Machine-learning estimates, not calculations

Task: estimate the surrogate r2SCAN+rVV10 result for Fd-3m Ge(111) deposited on F-43m CdS(111)A.
Answer: interface separation energy 1.2 J/m2

Q: What does surrogate r2SCAN+rVV10 give for Ca(111) on Nb2C(0001) (anti-CdI2 structure) (remark: this method has passed no lab check, and failed one on pairs that react)?
A: The work of interfacial separation per unit area is 2.3 J/m2.

Task: estimate the surrogate r2SCAN+rVV10 result for P42/mnm ZnSb2O6(100) deposited on R-3m KLaTe2(10-14).
Answer: interface separation energy 1.1 J/m2

Task: estimate the surrogate r2SCAN+rVV10 result for I4/mcm V5Si3(100) deposited on I4/mmm Na2HgO2(001) (remark: this method failed a lab check: work of separation).
Answer: interface separation energy 3.7 J/m2

Task: estimate the surrogate r2SCAN+rVV10 result for I4/mcm Ir3Si(001) deposited on Pa-3 SrN2O6(100) (remark: this method failed a lab check: work of separation).
Answer: interface separation energy 1.8 J/m2

Task: estimate the surrogate r2SCAN+rVV10 result for AgMg(110) on C(0001) (graphite structure) (remark: this method failed its lab check).
Answer: work of interfacial separation per unit area 0.4 J/m2

Q: What does surrogate r2SCAN+rVV10 give for P63mc Ru7B3(0001) on P-3m1 Ni2In3(01-11)?
A: The interface separation energy is 3.4 J/m2.

Q: What does surrogate r2SCAN+rVV10 give for Pm-3m SmRh(110) deposited on P-3m1 TiSe2(0001)?
A: The interface separation energy is 1.6 J/m2.

Task: estimate the surrogate r2SCAN+rVV10 result for Pm-3m YbIn(110) deposited on Fm-3m Rb2PbCl6(110) (remark: this method failed a lab check: work of separation).
Answer: interface separation energy 2.4 J/m2

Task: estimate the surrogate r2SCAN+rVV10 result for Fm-3m TaN(100) deposited on R-3m NaRhO2(0001) (remark: this method failed a lab check: work of separation).
Answer: interface separation energy 0.5 J/m2

Q: What does surrogate r2SCAN+rVV10 give for Mg(0001) bonded to Bi2O3(010) (remark: this method failed a lab check: a work of adhesion's change between two substrates)?
A: The work of interfacial separation per unit area is 0.7 J/m2.

Task: estimate the surrogate r2SCAN+rVV10 result for Mo(110) bonded to YSi(010) (remark: this method has passed no lab check, and failed one on pairs that react).
Answer: work of interfacial separation per unit area 2.8 J/m2

Q: What does surrogate r2SCAN+rVV10 give for P4/mmm TiAlN2(001) [rock salt (100)] deposited on Fm-3m Ag(110)?
A: The interface separation energy is 1.8 J/m2.

Task: estimate the surrogate r2SCAN+rVV10 result for P21/m HfS3(001) deposited on P4mm BaTiO3(110).
Answer: interface separation energy 0.3 J/m2

Q: What does surrogate r2SCAN+rVV10 give for I23 Bi12SiO20(100) deposited on Fm-3m NaI(100)?
A: The interface separation energy is 0.5 J/m2.

Q: What does surrogate r2SCAN+rVV10 give for I-42d ZnSnP2(100) on Pm-3m BaSnO3(100)?
A: The interface separation energy is 0.9 J/m2.

Task: estimate the surrogate r2SCAN+rVV10 result for P63/mcm Zr5Ge3(10-10) deposited on P-6m2 TaN(10-11).
Answer: interface separation energy 3.6 J/m2

Task: estimate the surrogate r2SCAN+rVV10 result for I-42d AgAlS2(110) deposited on I-42d CaGeN2(110).
Answer: interface separation energy 1.1 J/m2

Task: estimate the surrogate r2SCAN+rVV10 result for CuZn(110) on Nb-ended Nb2AlC(0001) (211 MAX structure) (remark: this method has passed no lab check, and failed one on pairs that react).
Answer: work of interfacial separation per unit area 4 J/m2

Task: estimate the surrogate r2SCAN+rVV10 result for P6322 Ni3N(0001) deposited on P42/mnm SnO2(101) (remark: this method failed a lab check: work of separation).
Answer: interface separation energy 2.5 J/m2

Q: What does surrogate r2SCAN+rVV10 give for I4/mmm SrO2(001) on Pnma Ca2Ge(001)?
A: The interface separation energy is 1.6 J/m2.

Q: What does surrogate r2SCAN+rVV10 give for R-3m CaCN2(11-20) deposited on Cmc21 Ag2GeS3(100)?
A: The interface separation energy is 0.5 J/m2.

Task: estimate the surrogate r2SCAN+rVV10 result for Fm-3m Pt(111) deposited on R-3m PdCoO2(01-12).
Answer: interface separation energy 2.2 J/m2

Q: What does surrogate r2SCAN+rVV10 give for F-43m ZnTe(110) deposited on P-43m Cu3VS4(110)?
A: The interface separation energy is 0.6 J/m2.

Task: estimate the surrogate r2SCAN+rVV10 result for Im-3m W(100) deposited on Pm-3m PrHg(110).
Answer: interface separation energy 3.1 J/m2

Task: estimate the surrogate r2SCAN+rVV10 result for C2/m Nb6C5(110) deposited on Pnma Ir2Si(001).
Answer: interface separation energy 4.2 J/m2

Task: estimate the surrogate r2SCAN+rVV10 result for Pm-3m ScRh3(110) deposited on Pm-3m MgAg(100).
Answer: interface separation energy 3.2 J/m2

Task: estimate the surrogate r2SCAN+rVV10 result for Cmcm ZrGe2(010) deposited on Fd-3m LaRh2(110).
Answer: interface separation energy 3.5 J/m2

Q: What does surrogate r2SCAN+rVV10 give for Pm-3m BaSnO3(100) deposited on I-42d ZnGeAs2(100)?
A: The interface separation energy is 1.2 J/m2.

Task: estimate the surrogate r2SCAN+rVV10 result for P63mc ZnO(10-10) on I41/a SrMoO4(101).
Answer: interface separation energy 0.8 J/m2

Task: estimate the surrogate r2SCAN+rVV10 result for P4/mmm MnPd(101) deposited on I4/mmm Hf3Te2(001).
Answer: interface separation energy 1 J/m2

Task: estimate the surrogate r2SCAN+rVV10 result for I4/mmm Pt2Si(101) deposited on P21/m Ir4Si5(001).
Answer: interface separation energy 3.2 J/m2